Estimated by a model fitted to DFT

At the estimated DFT-HSE06 level, a pair made of a Ca-for-Hf substitution and a N interstitial defect in monoclinic HfO$_2$ (remark: shallow levels aren't counted) shows a charge-state transition level (3-/5-) referenced to the VBM of 4.14 eV.